Within ML-r2SCAN+rVV10, Ga4TeH4S [Pmn21] is found to have an energy offset between the first and second valence bands of 0.059 eV.
Within ML-r2SCAN, NaInF4 [P3121] is found to have an energy offset between the first and second valence bands of 0.000 eV.
Rb3KS2 [P-4m2] was studied in ML-r2SCAN+rVV10, where its energy offset between the first and second valence bands equals 0.002 eV.
CaPbAl4O8 [P21] was studied in ML-r2SCAN, where its energy offset between the first and second valence bands equals 0.006 eV.